Surrogate-model predictions

Compound; Space group; System; Method; Remark; Result
monoclinic zirconium oxide; #14; defect pair of H at an interstitial site and vanadium at an interstitial site; ML-HSE06; -; binding energy (positive if they attract) (Fermi level at the conduction band's bottom) 0.24 eV
monoclinic HfO2; -; B on the Hf site paired with an extra, interstitial Cu atom; ML-predicted HSE06; shallow levels aren't counted; E(-2/-3) − E_VBM 5.59 eV